A fitted model's guesses for materials that may not exist (not simulated directly)

Calculations on NbS2/single-layer PtSe2 with ML-r²SCAN+rVV10 with HSE06 band edges (remark: this method failed a lab check) yield an E_c − E_F at the interface of 1.56 eV.
With ML-r²SCAN+rVV10 with HSE06 band edges, we obtain for Rh(110)/single-layer PdSe2 (remark: this method failed a lab check) an E_c − E_F at the interface of 1.04 eV.
Calculations on TiS2/single-layer ZrS2 with ML-r²SCAN+rVV10 with HSE06 band edges (remark: this method failed a lab check) yield an E_c − E_F at the interface of 0.86 eV.
With ML-r²SCAN+rVV10 with HSE06 band edges, we obtain for monolayer α-In2Se3 (octahedral In down) on Re(10-10) (remark: this method failed a lab check) an E_c − E_F at the interface of 0.06 eV.
With ML-r²SCAN+rVV10 with HSE06 band edges, we obtain for monolayer ZrNCl on TiC(100) (remark: this method failed a lab check) an E_c − E_F at the interface of 0.20 eV.
Calculations on As(0001)/single-layer GaTe with ML-r²SCAN+rVV10 with HSE06 band edges (remark: this method failed a lab check) yield an E_c − E_F at the interface of 0.68 eV.
With ML-r²SCAN+rVV10 with HSE06 band edges, we obtain for monolayer Bi2Se3 on IrO2(110) (remark: this method failed a lab check) an E_c − E_F at the interface of -0.23 eV.
With ML-r²SCAN+rVV10 with HSE06 band edges, we obtain for monolayer MoSSe (Se side down) on HfTe2 (remark: this method failed a lab check) an E_c − E_F at the interface of 1.21 eV.
With ML-r²SCAN+rVV10 with HSE06 band edges, we obtain for Au(111)/single-layer ZrSe2 (remark: this method failed a lab check) an E_c − E_F at the interface of 0.26 eV.
With ML-r²SCAN+rVV10 with HSE06 band edges, we obtain for Cd(10-10)/single-layer PbI2 (remark: this method failed a lab check) an E_c − E_F at the interface of -0.17 eV.
Calculations on Os(0001)/single-layer α-In2Se3 (octahedral In down) with ML-r²SCAN+rVV10 with HSE06 band edges (remark: this method failed a lab check) yield an E_c − E_F at the interface of -0.21 eV.
Calculations on monolayer HfSe2 on TiN(110) with ML-r²SCAN+rVV10 with HSE06 band edges (remark: this method failed a lab check) yield an E_c − E_F at the interface of 0.14 eV.
With ML-r²SCAN+rVV10 with HSE06 band edges, we obtain for Hf(0001)/single-layer WSe2 (remark: this method failed a lab check) an E_c − E_F at the interface of 0.71 eV.
With ML-r²SCAN+rVV10 with HSE06 band edges, we obtain for Pd(111)/single-layer MoSi2N4 (remark: this method failed a lab check) an E_c − E_F at the interface of 0.70 eV.
With ML-r²SCAN+rVV10 with HSE06 band edges, we obtain for TiS2/single-layer BiOI (remark: this method failed a lab check) an E_c − E_F at the interface of 1.06 eV.
With ML-r²SCAN+rVV10 with HSE06 band edges, we obtain for Au(100)/single-layer α-In2Se3 (tetrahedral In down) (remark: this method failed a lab check) an E_c − E_F at the interface of 0.42 eV.